# ML estimates for materials that may not exist (not first-principles results)

crystal  functional  remark  valence band offset of Al0.125Ga0.875As0.875P0.125 with respect to Hg0.25Zn0.1875Mg0.5625S [eV]
Al0.125Ga0.875As0.875P0.125/Hg0.25Zn0.1875Mg0.5625S, coherently strained to (001)-oriented GaAs  ML-HSE06 + SOC  this method failed a lab check  1.59